Estimates for ideal, clean interfaces

With ML-r²SCAN+rVV10, we obtain for Pm-3m YMg(110) on P63/mmc BaNiO3(10-10) (remark: this method failed a lab check: work of separation) a W_sep of 3.8 J m-2.

With ML-r²SCAN+rVV10, we obtain for F-43m SiGe(110) on C2/m Sb2AsS2(20-1) a W_sep of 0.82 J m-2.

With ML-r²SCAN+rVV10, we obtain for a Sr2Ru3O10 (100)/Cr2AlC (10-10) junction a W_sep of 2.49 J m-2.

With ML-r²SCAN+rVV10, we obtain for a TiAl3 (112)/Ti2N (110) junction a W_sep of 3.09 J m-2.

Calculations on a Hf3Ge (110)/Tm (0001) junction with ML-r²SCAN+rVV10 yield a W_sep of 3.06 J m-2.

Calculations on Im-3m W(110) on R-3m Sb(0001) with ML-r²SCAN+rVV10 yield a W_sep of 1.91 J m-2.

Calculations on a Ti2AlN (0001)/Ta2N (10-10) junction with ML-r²SCAN+rVV10 yield a W_sep of 4.45 J m-2.

Calculations on a ScPd3 (111)/CdF2 (110) junction with ML-r²SCAN+rVV10 (remark: this method failed a lab check: work of separation) yield a W_sep of 1.67 J m-2.

With ML-r²SCAN+rVV10, we obtain for a V3Si (100)/YNiBi (110) junction (remark: this method failed a lab check: work of separation) a W_sep of 2.49 J m-2.

With ML-r²SCAN+rVV10, we obtain for Pbcn W2C(010) on Pm-3m ZrRu(111) a W_sep of 4.95 J m-2.

Calculations on a Th (100)/NaCl (100) junction with ML-r²SCAN+rVV10 (remark: this method failed a lab check: work of separation) yield a W_sep of 0.31 J m-2.

Calculations on the β-NaFeO2-type LiGaO2 (100)–CoAl (110) interface with ML-r²SCAN+rVV10 (remark: this method failed a lab check: a work of adhesion's change between two substrates) yield a W_sep of 1.98 J m-2.